Estimated by a model fitted to DFT

Within estimated r2SCAN+rVV10, BaMg₂As₂(0001) with a NaHoS₂(0001) overlayer is found to have a work of separation per unit area of 0.6 J/m^2.
Within estimated r2SCAN+rVV10, P-62m Pd2Si(0001) on Cmcm Zr3AlN(001) is found to have a work of separation per unit area of 3.6 J/m^2.
Within estimated r2SCAN+rVV10, Bi₂MgO₆(100) with a Ta(110) overlayer (remark: this method failed a lab check: work of separation) is found to have a work of separation per unit area of 6.3 J/m^2.
CaHCl(001) with a LaSn₃(100) overlayer was studied in estimated r2SCAN+rVV10 (remark: this method failed a lab check: work of separation), where its work of separation per unit area equals 0.3 J/m^2.
Within estimated r2SCAN+rVV10, CeO₂(111) with a BP(100) overlayer is found to have a work of separation per unit area of 2.6 J/m^2.
KLaTe₂(112̄0) with a VB₂(101̄1) overlayer was studied in estimated r2SCAN+rVV10 (remark: this method failed a lab check: work of separation), where its work of separation per unit area equals 0.9 J/m^2.
Within estimated r2SCAN+rVV10, TaN(112̄0) (P6̄2m) with a PtAl(110) overlayer is found to have a work of separation per unit area of 2 J/m^2.
I41/amd MoB(001) on Pnma Cr3C2(001) was studied in estimated r2SCAN+rVV10, where its work of separation per unit area equals 5.1 J/m^2.
cubic HfO₂(110) with a trigonal GeO₂(011̄1) overlayer was studied in estimated r2SCAN+rVV10, where its work of separation per unit area equals 1.4 J/m^2.
Within estimated r2SCAN+rVV10, SbI₃(0001) with a NiMnSb(111) overlayer (remark: this method failed a lab check: work of separation) is found to have a work of separation per unit area of 1 J/m^2.
Within estimated r2SCAN+rVV10, La(111) on NaTaO3(001) (orthorhombic perovskite structure) (remark: this method failed a lab check: a work of adhesion's change between two substrates) is found to have an interface separation energy of 1.5 J/m^2.
Within estimated r2SCAN+rVV10, Mg(0001) with a CoSn₂(101) overlayer is found to have a work of separation per unit area of 1.3 J/m^2.
Within estimated r2SCAN+rVV10, Cmcm YGe(001) on P-3m1 CaMg2Sb2(0001) (remark: this method failed a lab check: work of separation) is found to have a work of separation per unit area of 1.1 J/m^2.
Within estimated r2SCAN+rVV10, SrS(100) with a LaSeF(101̄2) overlayer is found to have a work of separation per unit area of 0.9 J/m^2.
Within estimated r2SCAN+rVV10, Fm-3m Au(110) on R-3m Sr3V2O8(01-15) (remark: this method failed a lab check: work of separation) is found to have a work of separation per unit area of 0.8 J/m^2.
TaIrTe₄(001) with a PaAs₂(001) overlayer was studied in estimated r2SCAN+rVV10, where its work of separation per unit area equals 0.6 J/m^2.
Within estimated r2SCAN+rVV10, CoAl₂O₄(111) with a Zr₂InN(0001) overlayer (remark: this method failed a lab check: work of separation) is found to have a work of separation per unit area of 2.5 J/m^2.
Within estimated r2SCAN+rVV10, Fe(110) on a corundum-type In₂O₃(112̄0) substrate (remark: this method failed a lab check: a work of adhesion's change between two substrates) is found to have an interface separation energy of 2.5 J/m^2.
LaRu₂(111) with a Cu(111) overlayer was studied in estimated r2SCAN+rVV10, where its work of separation per unit area equals 2.5 J/m^2.
Within estimated r2SCAN+rVV10, LaOCl(001) with a Re(101̄0) overlayer (remark: this method failed a lab check: work of separation) is found to have a work of separation per unit area of 0.5 J/m^2.
Within estimated r2SCAN+rVV10, TiSi₂(001) (Cmcm) with a Li(111) overlayer is found to have a work of separation per unit area of 1.8 J/m^2.
Within estimated r2SCAN+rVV10, LiOH(001) with a LiI(110) overlayer is found to have a work of separation per unit area of 0.3 J/m^2.
Within estimated r2SCAN+rVV10, cubic HfO₂(111) with a BaMg₂Sb₂(0001) overlayer is found to have a work of separation per unit area of 0.8 J/m^2.
Within estimated r2SCAN+rVV10, NdOCl(001) with a MnPd(101) overlayer (remark: this method failed a lab check: work of separation) is found to have a work of separation per unit area of 0.6 J/m^2.